The (0001) facet of rhombohedral As₃MoO₁₂Y in #148 was studied in ML-r2SCAN meta-GGA, where its surface energy equals 0.48 J/m2.